Machine-learning estimates, not calculations

cubic IrP3(110) deposited on half-Heusler HoAuSn(110) was studied in ML-predicted r2SCAN+rVV10, where its W_sep equals 2.4 J m⁻².
Within ML-predicted r2SCAN+rVV10, tetragonal NbTe4(111) deposited on fcc Au(100) is found to have a W_sep of 1.3 J m⁻².
P4/mmm BaNb7O9(001) on I-43d Y2C3(100) was studied in ML-predicted r2SCAN+rVV10, where its W_sep equals 1.8 J m⁻².
Within ML-predicted r2SCAN+rVV10, cubic ScSb(100) deposited on bcc V(110) is found to have a W_sep of 2.8 J m⁻².
Within ML-predicted r2SCAN+rVV10, MAX-phase Ti2AlN(0001) deposited on cubic ZrMo2(111) is found to have a W_sep of 5.2 J m⁻².
cubic Ir(110) deposited on half-Heusler TmNiSb(110) was studied in ML-predicted r2SCAN+rVV10 (remark: this method failed a lab check: work of separation), where its W_sep equals 3.7 J m⁻².
orthorhombic FeAl3Si2(001) deposited on cubic BaZrO3(110) was studied in ML-predicted r2SCAN+rVV10 (remark: this method failed a lab check: work of separation), where its W_sep equals 1.5 J m⁻².
cubic LaRu2(111) deposited on hexagonal Dy(0001) was studied in ML-predicted r2SCAN+rVV10, where its W_sep equals 2.7 J m⁻².
Within ML-predicted r2SCAN+rVV10, Fm-3m PbTe(110) on Pnma GeSe(100) is found to have a W_sep of 0.4 J m⁻².
Within ML-predicted r2SCAN+rVV10, P4132 Mo3Al2C(110) on I-42d ZnGeAs2(110) (remark: this method failed a lab check: work of separation) is found to have a W_sep of 2.2 J m⁻².
Within ML-predicted r2SCAN+rVV10, I4/mcm Co2B(101) on Pm-3m LaPb3(100) is found to have a W_sep of 2.5 J m⁻².
Pm-3n Nb3Au(100) on Fm-3m Ni(100) was studied in ML-predicted r2SCAN+rVV10, where its W_sep equals 4.2 J m⁻².